Machine-learning estimates, not calculations

When antiperovskite Na<sub>3</sub>OCl (110) covered by orthorhombic Zn<sub>2</sub>SnO<sub>4</sub> (100) [spinel (110)] is calculated with ML-predicted r²SCAN+rVV10, the work of separation is 2.17 J m⁻².